{"compound": "tetragonal Pd₁₂NiMn₃", "space_group": "No. 123", "method": "ML-r²SCAN", "estimated band gap [eV]": 0.0}
{"compound": "AlGaSb₂(001) with an Yb₃Si₅ overlayer", "method": "ML-r²SCAN with HSE06 band edges", "remark": "this method failed a lab check", "electron barrier [eV]": 0.2}
{"compound": "tetragonal strontium stannate (SrSnO₃)", "space_group": "No. 99", "system": "(100) facet, from the bulk band edges", "method": "ML-r²SCAN", "ionization potential [eV]": 5.5}
{"compound": "orthorhombic SnV₂Nb₂Sb", "space_group": "No. 25", "system": "(101) facet", "method": "ML-r²SCAN", "surface energy [J/m²]": 1.7}
{"compound": "amorphous Se11Sb8Ga81", "method": "an ML model of a learned potential", "density [g/cm³]": 4.9}
{"compound": "SrReN3", "space_group": "R3c", "method": "ML-r²SCAN", "shear modulus [GPa]": 33}
{"compound": "monoclinic NiZnLa₂S₆", "space_group": "No. 4", "system": "temperature: 300", "method": "ML-r²SCAN+rVV10", "mean lattice thermal conductivity with one isotope of each element at 300 K by the Boltzmann equation in r2SCAN [W/(m K)]": 2.1}
{"compound": "trigonal PdSrTeO₆", "space_group": "No. 163", "system": "300 K", "method": "ML-r²SCAN", "isotopically pure lattice thermal conductivity [W/(m K)]": 10}
{"compound": "hafnium oxide/niobium-tin interface", "method": "ML-r²SCAN", "remark": "a learned potential made the glass; this method failed a lab check", "effective work function [eV]": 3.9}
{"compound": "triclinic GaBa₂HP₄O₁₄", "space_group": "No. 2", "method": "ML-r²SCAN", "estimated band gap [eV]": 6.1}
{"compound": "film of indium(101) on zinc tungstate (010)", "method": "ML-r²SCAN+rVV10", "remark": "this method failed a lab check", "work of separation [J/m²]": 0.5}
{"compound": "trigonal Al₂NiSe₄", "space_group": "No. 164", "method": "ML-r²SCAN+rVV10", "hole mass [m_e]": 2.1}
{"compound": "monoclinic Na₃InP₂O₈", "space_group": "No. 12", "method": "ML-r²SCAN", "remark": "without LO-TO splitting", "highest zone-center phonon frequency [cm⁻¹]": 1160}
{"compound": "Ru2P on AlGaSb2(001)", "method": "ML-r²SCAN with HSE06 band edges", "remark": "this method failed a lab check", "electron barrier [eV]": 0.5}
{"compound": "cubic Be₄In₃Co", "space_group": "No. 229", "method": "ML-r²SCAN", "shear modulus [GPa]": 33}
{"compound": "orthorhombic MgSrO₂", "space_group": "No. 62", "system": "(102) facet, from the bulk band edges", "method": "ML-r²SCAN", "ionization potential [eV]": 4.4}
{"compound": "Fe2VSe2Si2", "space_group": "P-3m1", "method": "ML-r²SCAN+rVV10", "estimated band gap [eV]": 0.0}
{"compound": "cubic auric oxide (Au₂O₃)", "space_group": "No. 206", "method": "ML-HSE", "formation energy [eV per atom]": 0.0}
{"compound": "trigonal NiNa₇P₉H₆", "space_group": "No. 157", "method": "ML-r²SCAN", "hole mass [m_e]": 1.8}
{"compound": "monoclinic PdSeS", "space_group": "No. 14", "method": "ML-r²SCAN and r²SCAN+rVV10", "static dielectric constant": 14}
{"compound": "amorphous 73.4TiO₂·26.6Al₂O₃", "method": "ML-r²SCAN+rVV10", "remark": "a learned potential made the glass", "density [g/cm³]": 3.7}
{"compound": "film of scandium trialuminide (111) on nickel disilicide (111)", "method": "ML-r²SCAN+rVV10", "remark": "this method failed a lab check", "work of separation [J/m²]": 2.2}
{"compound": "monoclinic Al₃YO₆", "space_group": "No. 7", "system": "(100) facet", "method": "ML-r²SCAN", "ionization potential [eV]": 5.9}
{"compound": "Cu2GaGe", "space_group": "P3m1", "system": "(11-20) surface", "method": "an ML model of the study of adsorption in HSE06+D4 (starting from r²SCAN's structures)", "adsorption energy of S by HSE06+D4 [eV]": -0.9}